hexagonal cobalt ruthenium boride Co2RuB3 (P-62m, hexagonal) by ML-r2SCAN meta-GGA → solar energy absorption of an opaque layer 44.9 %
orthorhombic Al2GeO5 (Pnma, orthorhombic) by ML-r2SCAN meta-GGA → tensile modulus 220 GPa